According to ML-r2SCAN meta-GGA, Mg$_{2}$Nb$_{2}$O$_{7}$ (#12) has an elastic constant C$_{11}$ of 179 GPa.